Neural-network predictions (not simulated directly)

compound, symmetry, functional, estimated E_gap [eV]
V₅W₇, "Pnma, #62", ML-r²SCAN, 0.00